Neural-network predictions for possibly hypothetical materials (not calculations)

When the (10-1) face of Al6 As1 Cd2 Ge2 P9 in P2 is calculated with ML-r²SCAN+rVV10, the specific surface energy is 1.03 J/m2.